{"formula": "rhombohedral Ir12GdB6", "sg": "R-3m, rhombohedral", "xc": "ML-DFT (r2SCAN)", "mass density [g cm⁻³]": 17.1}
{"formula": "tetragonal Se5Al4Si", "sg": "P4/mmm, tetragonal", "xc": "ML-DFT (r2SCAN)", "mass density [g cm⁻³]": 3.88}